Properties predicted by machine learning for real and hypothetical materials (not calculations)

Q: What does ML-r2SCAN+rVV10 give for Sr2CaGa2As4 (C2/m)?
A: The mean electron mass is 0.27 m_e.

Task: estimate the ML-r2SCAN result for Nb4AlGeC2 (Pnnn).
Answer: shear modulus 107 GPa

Q: What does ML-r2SCAN+rVV10 give for glassy Al-Si-Lu-O (cation ratio Al:Si:Lu = 85:8:7) (remark: a learned potential made the glass)?
A: The density is 3.6 g/cm³.

Q: What does ML-r2SCAN+rVV10 with HSE06 band edges give for a TiO2(100) (P4_2/mnm)/La2SiO5(10-1) (P2_1/c) junction?
A: The valence offset (film less substrate) is -0.2 eV.

Task: estimate the ML-r2SCAN result for the a-ZrO2/crystalline NiWC2 interface, with 7 O/nm² at the interface (remark: a learned potential made the glass).
Answer: unrelaxed work of separation 2.7 J/m²

Q: What does ML-r2SCAN+rVV10 with HSE06 band edges give for a CaGeN2(100) (I-42d)/NaInS2(10-11) (R-3m) junction?
A: The valence offset (film less substrate) is 0.8 eV.

Task: estimate the ML model of a dielectric-dependent hybrid+SOC result for the interface of PbTiO3 with KNbO3 on a (001) Ba0.5Sr0.5HfO3 substrate (remark: this method failed a lab check).
Answer: electron barrier from the first layer into the second -0.3 eV

Q: What does ML-r2SCAN+rVV10 with HSE06 band edges give for a Cu2SiSe3(010) (Cc)/Mg2NF(001) (I4_1/amd) junction?
A: The valence offset (film less substrate) is 1.2 eV.

Q: What does ML-r2SCAN give for Sn3Tc on amorphous HfO2 with 2 O/nm² between them (remark: a learned potential made the glass; this method failed a lab check)?
A: The effective work function is 4.5 eV.

Task: estimate the ML-HSE06 result for K2NaY2(AsO4)3 (I4_1/acd).
Answer: predicted band gap 5.5 eV

Task: estimate the ML-r2SCAN result for the (110) facet of Mg2PdO4 (Pnma).
Answer: surface energy 1.7 J/m2

Task: estimate the ML-r2SCAN with HSE06 band edges result for PdTe on a 6H-SiC(0001) substrate (remark: this method failed a lab check).
Answer: electron barrier 1.0 eV

Task: estimate the ML-r2SCAN result for YAs on a ZnO(000-1) substrate.
Answer: interface energy -1.8 J/m²

Task: estimate the ML-PBEsol result for Ti6MoTe2 (P-62m).
Answer: shear modulus 51 GPa

Q: What does ML-r2SCAN give for Pu3Mn2Cu4Si4 (I4/mmm)?
A: The plasma frequency is 1.6 eV.

Q: What does ML-r2SCAN+rVV10 give for Hg5O6 (P2_1/c) (remark: without LO-TO splitting)?
A: The top optical phonon is 635 cm-1.

Task: estimate the ML-r2SCAN+rVV10 result for Pb7Bi (Fm-3m).
Answer: bulk modulus 47 GPa

Q: What does an ML model of a learned potential give for glassy Te-Ge (22 at.% Ge, balance Te)?
A: The density is 5.4 g/cm³.

Q: What does ML-r2SCAN+rVV10 give for I4/mmm RbAgO(100) on I4/m Ga2Te5(121), fit 2 (remark: this method failed a lab check)?
A: The work of separation is 0.6 J/m².

Task: estimate the ML-r2SCAN result for the (11-3) surface of Ho3RuC4 (C2/m).
Answer: surface energy 1.3 J/m2

Q: What does ML-r2SCAN+rVV10 give for AlCuBiTe10P3 (P-1)?
A: The bulk modulus is 20 GPa.

Q: What does ML-r2SCAN give for the (102) facet of Ga8Al7GdAs16 (I-42m)?
A: The surface energy is 0.8 J/m2.

Task: estimate the ML-r2SCAN result for K7LiO64 (Cccm) (remark: without LO-TO splitting).
Answer: top optical phonon 1661 cm-1

Q: What does ML-r2SCAN+rVV10 with HSE06 band edges give for 1L-ZrS2/Cd(0001) (remark: this method failed a lab check)?
A: The electron barrier is 0.3 eV.